Please note that all values here are machine-learned estimates of the indicated method's results, not actual calculations or measurements. Some random noise has been added.

Property: minimum segregation energy (interface minus semiconductor interior, at the most favourable site); system: the Er3Si5 (AlB2 type with ordered vacancies)/Ge(100) heterointerface hosting the Se_Ge substitutional defect (remark: an idealized interface); estimated r2SCAN value: about -3.09 eV.
In the case of interstitial Nb at the boundary between SiGe(100) and a film of Ru2Si (remark: an idealized interface), the segregation energy (dopant energy at the best interface site minus that inside the semiconductor) from estimated r2SCAN is about -1.8 eV.
For the interface segregation energy (referenced to the dopant inside the semiconductor, negative if the best interface site attracts it) of the Pt interstitial at the plane of contact between Nb5Si3 (relaxed from COD 1528784) and Ge(100) (remark: an idealized interface), estimated r2SCAN yields about -3.1 eV.
Density functional theory with estimated r2SCAN puts the segregation energy per dopant atom for interstitial S at the interface of Na on Si(100) (remark: an idealized interface) at -4.68 eV.
The estimated r2SCAN number for the interfacial segregation energy of the Mo_i defect at the junction of Hf5Ge3 and Si(111) (remark: an idealized interface) is -2.6 eV.
The estimated r2SCAN prediction for the dopant segregation energy of an extra Ru atom between lattice sites at the junction of Nb0.9Ti0.1O2.45 and SiGe(100) (remark: an idealized interface; a learned potential made the glass) is about 0.46 eV.
With exchange and correlation described by estimated r2SCAN, the interfacial segregation energy (energy at the preferred interface site, taking the semiconductor interior as zero) for Sb occupying one Ge site at the junction of V3Si (A15) and Ge(110) (remark: an idealized interface) is about -1.1 eV.
Next is vanadium at an interstitial site sitting between the CoSi2 film and the Ge(111) surface (remark: an idealized interface), where estimated r2SCAN puts the interfacial dopant segregation energy at about -3.7 eV.
For a system consisting of Ta at an interstitial site where NiGe meets SiGe(100) (remark: an idealized interface), the estimated r2SCAN minimum segregation energy (interface minus semiconductor interior, at the most favourable site) is -1.8 eV.
Question: For the P-on-Si substitution at the Pd2Si/SiGe(110) interface (remark: an idealized interface), what is the interfacial dopant segregation energy in estimated r2SCAN? Answer: -1.2 eV.
